# Predictions of a model fitted to DFT for real and hypothetical materials (not calculations)

[ML-r2SCAN] AuIrS₂ (C2/c): volume = 18.9 Å³/atom